Values estimated by a neural network for real and hypothetical materials (not simulated directly)

ML-r2SCAN gives Mn2CoSi4Ni (P21/m) an estimated band gap of 0.00 eV.